monoclinic Mg₂₄Ga₇NbO₄₈ (space group P2₁)
functional: ML-DFT-r2SCAN
volume: 10.0 Å^3/atom

monoclinic Mo₂V₂O₅ (space group P2₁/c)
functional: ML-r2SCAN+U+rVV10
volume: 11 Å^3/atom

cubic Cs₁₆Ag₇Cr₈GaCl₄₈ (space group Fm3̄m)
functional: ML-HSEsol
volume: 27 Å^3/atom

tetragonal CaLaBi₆ (space group P4/mmm)
functional: ML-r2SCAN+rVV10
volume: 31 Å^3/atom

tetragonal PrPd₂Si₂ (space group I4/mmm)
functional: ML-DFT-r2SCAN
volume: 18 Å^3/atom

Ag6SeSO8F2 (space group P-43m)
functional: ML-DFT-r2SCAN
volume: 14 Å^3/atom

orthorhombic Ba₂MgIn₃Au₂ (space group Pmm2)
functional: ML-DFT-r2SCAN
volume: 29 Å^3/atom

Au3Zn4Al (space group C2/m)
functional: ML-DFT-r2SCAN
volume: 16 Å^3/atom